Output of a DFT surrogate (not first-principles results).

AuPt2Zr (space group I-4m2, No. 119) by ML-r²SCAN -> real part of the relative permittivity at 633 nm 17.5
ZnPt2PdSc2 (space group Ibam, No. 72) by ML-r²SCAN -> real part of the relative permittivity at 633 nm -2.1